Machine-learning estimates for real and hypothetical materials (not calculations).

When O on Sb's site in CdSbS2Cl (space group Pnma) is calculated with ML-r2SCAN with HSE06 band edges (remark: further charges may be stable), the (-1/0) defect level above the top of the valence band is 0.78 eV.
We ran ML-r2SCAN with HSE06 band edges on copper on the barium site (CuBa) in tetragonal Ba2Cu2F8MoS2 (space group P4/nmm) (remark: further charges may be stable) and found that its (-1/0) defect level above the top of the valence band is 0.72 eV.
When a manganese substitutional on zinc (MnZn) in wurtz-kesterite Ag2S4SiZn is calculated with ML-HSE06 hybrid DFT (remark: further charges may be stable), the (-1/0) defect level above the top of the valence band is 2.78 eV.
We ran ML-r2SCAN with HSE06 band edges on a carbon substitutional on phosphorus (CP) in rhombohedral CdK6P2Te (space group R-3m) (remark: further charges may be stable) and found that its (-1/0) defect level above the top of the valence band is 1.71 eV.
When a sulfur substitutional on phosphorus (SP) in cubic CeFe4P12 (space group Im-3) is calculated with ML-r2SCAN with HSE06 band edges (remark: further charges may be stable), the (-1/0) defect level above the top of the valence band is 0.93 eV.
When a magnesium substitutional on gallium (MgGa) in monoclinic Ga2S3 (gallium sesquisulfide) (space group Cc) is calculated with ML-r2SCAN with HSE06 band edges (remark: further charges may be stable), the (-1/0) defect level above the top of the valence band is 0.81 eV.
We ran ML-HSE06 hybrid DFT on a germanium substitutional on antimony (GeSb) in cubic PtSbSc (space group F-43m) (remark: further charges may be stable) and found that its (-1/0) defect level above the top of the valence band is 0.02 eV.
We ran ML-r2SCAN+rVV10 with HSE06 band edges on N on Se's site in Ge4Se9 (space group Pca21) (remark: further charges may be stable) and found that its (-1/0) defect level above the top of the valence band is 1.03 eV.
We ran ML-r2SCAN with HSE06 band edges on silver on the fluorine site (AgF) in trigonal Ag2CrFS2 (space group P-3m1) (remark: further charges may be stable) and found that its (-1/0) defect level above the top of the valence band is 1.14 eV.
When a vanadium substitutional on beryllium in orthorhombic BeCl2 (beryllium chloride) (space group Ibam) is calculated with ML-r2SCAN+rVV10 with HSE06 band edges (remark: further charges may be stable), the (-1/0) defect level above the top of the valence band is 6.31 eV.
When carbon on the antimony site (CSb) in hexagonal C3La5Sb (space group P6_3mc) is calculated with ML-r2SCAN with HSE06 band edges (remark: further charges may be stable), the (-1/0) defect level above the top of the valence band is 0.38 eV.
We ran ML-r2SCAN+rVV10 with HSE06 band edges on Nb on S's site in TaNb3S6 (space group P6322) (remark: further charges may be stable) and found that its (-1/0) defect level above the top of the valence band is 0.49 eV.
We ran ML-HSE06 hybrid DFT on a magnesium substitutional on indium (MgIn) in tetragonal AgInS4Zn2 (space group I-42m) (remark: further charges may be stable) and found that its (-1/0) defect level above the top of the valence band is 0.14 eV.
When an oxygen substitutional on phosphorus (OP) in monoclinic As3Ge2PZn2 (space group C2) is calculated with ML-HSE06 hybrid DFT (remark: further charges may be stable), the (-1/0) defect level above the top of the valence band is 0.57 eV.
We ran ML-r2SCAN with HSE06 band edges on a magnesium substitutional on yttrium (MgY) in tetragonal AgS4SiY (space group I-4) (remark: further charges may be stable) and found that its (-1/0) defect level above the top of the valence band is 0.57 eV.
When N on Se's site in CdAlAsSe (space group R3m) is calculated with ML-HSE06 hybrid DFT (remark: further charges may be stable), the (-1/0) defect level above the top of the valence band is 0.08 eV.
When a sulfur substitutional on fluorine (SF) in tetragonal AgAuF4 (silver tetrafluoroaurate) (space group I4/mcm) is calculated with ML-r2SCAN with HSE06 band edges (remark: further charges may be stable), the (-1/0) defect level above the top of the valence band is 1.89 eV.
When S on B's site in Li2B2SeS3 (space group C2) is calculated with ML-HSE06 hybrid DFT (remark: further charges may be stable), the (-1/0) defect level above the top of the valence band is 1.64 eV.
When N on Se's site in Nb2Se9 (space group P-1) is calculated with ML-DD-RSH-CAM (remark: further charges may be stable), the (-1/0) defect level above the top of the valence band is 1.13 eV.
We ran ML-r2SCAN with HSE06 band edges on nitrogen on the bismuth site (NBi) in triclinic BiMgN3Pu (space group P-1) (remark: further charges may be stable) and found that its (-1/0) defect level above the top of the valence band is 1.05 eV.
We ran ML-r2SCAN with HSE06 band edges on a nitrogen substitutional on tellurium (NTe) in trigonal In2TeO6 (indium tellurate) (space group P321) (remark: further charges may be stable) and found that its (-1/0) defect level above the top of the valence band is 1.87 eV.
When a missing rubidium atom (VRb) in cubic AgCl6LuRb2 (space group Fm-3m) is calculated with ML-r2SCAN+rVV10 with HSE06 band edges (remark: further charges may be stable), the (-1/0) defect level above the top of the valence band is 0.98 eV.
When Co on N's site in CoPN2 (space group Pna21) is calculated with ML-r2SCAN with HSE06 band edges (remark: further charges may be stable), the (-1/0) defect level above the top of the valence band is 1.88 eV.
We ran ML-r2SCAN with HSE06 band edges on W on Nb's site in YNbO4 (space group C2/c) (remark: further charges may be stable) and found that its (-1/0) defect level above the top of the valence band is 4.70 eV.
We ran ML-HSE06 hybrid DFT on a lithium substitutional on cadmium (LiCd) in cubic Cd7MgTe8 (space group F-43m) (remark: further charges may be stable) and found that its (-1/0) defect level above the top of the valence band is 0.07 eV.
When a germanium substitutional on copper (GeCu) in hexagonal CuAlO2 (cuprous aluminate) (space group P6_3/mmc) is calculated with ML-r2SCAN with HSE06 band edges (remark: further charges may be stable), the (-1/0) defect level above the top of the valence band is 2.65 eV.
We ran ML-HSE06 hybrid DFT on Li on Zn's site in Zn2SnSiAs4 (space group I-4) (remark: further charges may be stable) and found that its (-1/0) defect level above the top of the valence band is 0.02 eV.
When a missing selenium atom (VSe) in tetragonal Cs2Hf2MgO2Se5 (space group P-4m2) is calculated with ML-HSE06 hybrid DFT (remark: further charges may be stable), the (-1/0) defect level above the top of the valence band is 1.76 eV.
We ran ML-r2SCAN+rVV10 with HSE06 band edges on a missing aluminum atom (VAl) in tetragonal Al2AuCuSe4 (space group I-42m) (remark: further charges may be stable) and found that its (-1/0) defect level above the top of the valence band is 0.22 eV.
When O on As's site in SrGeAs2 (space group I-42d) is calculated with ML-r2SCAN with HSE06 band edges (remark: further charges may be stable), the (-1/0) defect level above the top of the valence band is 0.21 eV.
When an antimony substitutional on selenium (SbSe) in triclinic SSe (space group P1) is calculated with ML-r2SCAN+rVV10 with HSE06 band edges (remark: further charges may be stable), the (-1/0) defect level above the top of the valence band is 0.86 eV.